formula  symmetry  method  G [GPa]
La₉Y₃Sn₁₆Pt₈  P6̄m2  ML-r2SCAN  38.2
Zr₄RhF₄Sn₄  P4̄3m  ML-r2SCAN  37.3
CaTi₄MnRuO₁₂  P4₂mc  ML-r2SCAN+U  104
MgPd5Se  P4/mmm  ML-r2SCAN  51